amorphous As23Si18Ge26S33 | ML-r2SCAN+D3 (remark: a learned potential made the glass) | predicted bandgap energy with band tails omitted: 1.57 eV
Mn3ZnO4 in Cm, monoclinic, O self-interstitial | ML-HSE06 (remark: further charges may be stable) | (+/0) charge transition level above the VBM: 0.35 eV
Cs6Cd3Si3TeSe14 in C2, monoclinic | ML-r2SCAN+rVV10 | predicted E_g: 2.00 eV
GaN(000-1)–Ta2AlC interface | ML-r2SCAN with HSE06 band edges (remark: this method failed a lab check) | n-SBH: 0.91 eV